| formula | space group | method | result |
|---|---|---|---|
| CoK₃PPt₆S₁₀ | No. 166 | ML-r²SCAN | transverse sound speed 1.76 km/s |
| SeY₂ | No. 63 | ML-r²SCAN | mean sound speed 2.95 km/s |
| BCs₆Sb₃ | No. 11 | ML-HSE06 | predicted least direct gap 1.52 eV |
| Mg4TlCdAsH2O8 | Pna21 | ML-r²SCAN | hole density of states mass 4.9 m_e |
| CInNb₂ | No. 194 | ML-r2SCAN+rVV10 | vibrational free energy (1000 K) -293 meV/atom |
| AgIn₅ | No. 12 | ML-r²SCAN | interband ε2 (1.25 eV) 43.9 |
| SeTaOs2 | P4/mmm | ML-r²SCAN | volume 17.3 Å³/atom |
| IrNbTa₂ | No. 123 | ML-r²SCAN | colour CIELAB (L*) 84.0 |
| I₆K₂Pd (331) | No. 225 | ML-r2SCAN+rVV10 | predicted gap at face 0.03 eV |
| cubic V₃Si(110) on top of cubic Mo₃Ge(111) | - | ML-r2SCAN+rVV10 | contact potential -0.22 eV |
| BaMnPbF6 | P3 | ML-r2SCAN+U | hole mass (in the ab plane) 20.7 m_e |
| La2Pd2SiAs | P-6m2 | ML-r²SCAN | width of hyperbolic range 0.094 eV |